At the ML-r2SCAN+rVV10 level, a Pd(001) coating on rutile-type TiO$_2$(100) (remark: this method failed a lab check) shows an interfacial cleavage energy of 0.9 J/m².